VPt₂ [P6/mmm], neutral vacancy on the Pt sublattice, Pt-rich by ML-DFT-r2SCAN -> formation energy 2.07 eV
Ni6Sn5Ir3W3 [C2/c], neutral Sn vacancy, Sn-rich by ML-DFT-r2SCAN -> formation energy 2.84 eV
KNbO₃ [R3̄], neutral vacancy on the O sublattice, O-rich by ML-DFT-r2SCAN -> formation energy 5.94 eV
CaMn₂Sb₂ [P3̄m1], neutral vacancy on the Mn sublattice, Mn-rich by ML-r²SCAN+rVV10 -> formation energy 1.06 eV
Li₄PoO₅ [I4/m], neutral vacancy on the O sublattice, O-rich by ML-r²SCAN+U -> formation energy 1.39 eV
CoHfF6 [R-3], neutral Hf vacancy, Hf-rich by ML-r²SCAN+U -> formation energy 15.91 eV
Na₆WN₄ [P4₂/nmc], neutral vacancy on the N sublattice, N-rich by ML-DFT-r2SCAN -> formation energy 2.77 eV
AgPr2(SN2)2F3 [C2/c], neutral Ag vacancy, Ag-rich by ML-DFT-r2SCAN -> formation energy 0.70 eV
KBaNb5O9 [P4mm], neutral O vacancy, O-rich by ML-DFT-PBEsol -> formation energy 5.75 eV
Y2ScGaO [P4/mmm], neutral Sc vacancy, Sc-rich by ML-r²SCAN+U -> formation energy 1.02 eV
Mg₈RhIn₂ [Immm], neutral vacancy on the In sublattice, In-rich by ML-DFT-r2SCAN -> formation energy 1.20 eV
Fe₃Ni₄Cu [I4/mmm], neutral vacancy on the Ni sublattice, Ni-rich by ML-DFT-r2SCAN -> formation energy 1.80 eV
LiInTeSe [I2₁2₁2₁], neutral vacancy on the Se sublattice, Se-rich by ML-r²SCAN+rVV10 -> formation energy 2.52 eV
Ir₂VCu₃ [P4/mmm], neutral vacancy on the Ir sublattice, Ir-rich by ML-DFT-r2SCAN -> formation energy 1.32 eV
CrPt₅ [Cmmm], neutral vacancy on the Pt sublattice, Pt-rich by ML-r²SCAN+rVV10 -> formation energy 1.18 eV
Ca₃TaO₆ [C2/m], neutral vacancy on the O sublattice, O-rich by ML-r²SCAN+rVV10 -> formation energy -0.30 eV
Ba₂InTe₃ [C2/m], neutral vacancy on the Te sublattice, Te-rich by ML-r²SCAN+rVV10 -> formation energy 2.15 eV
K₂LuIO₆ [Fm3̄m], neutral vacancy on the O sublattice, O-rich by ML-DFT-r2SCAN -> formation energy 2.53 eV
FePdAs [P4/nmm], neutral vacancy on the Pd sublattice, Pd-rich by ML-DFT-r2SCAN -> formation energy 0.47 eV
SrBi₂NiSe₅ [Pnma], neutral vacancy on the Se sublattice, Se-rich by ML-DFT-r2SCAN -> formation energy 1.68 eV
TiInN [Cmcm], neutral vacancy on the N sublattice, N-rich by ML-r²SCAN+rVV10 -> formation energy 3.31 eV
Cu₃AgP₈ [P2₁], neutral vacancy on the P sublattice, P-rich by ML-DFT-r2SCAN -> formation energy 1.57 eV
AgCa₂BO₄ [I4̄2m], neutral vacancy on the O sublattice, O-rich by ML-DFT-r2SCAN -> formation energy 4.10 eV
Hf₃P₂ [Pnma], neutral vacancy on the Hf sublattice, Hf-rich by ML-DFT-r2SCAN -> formation energy 2.20 eV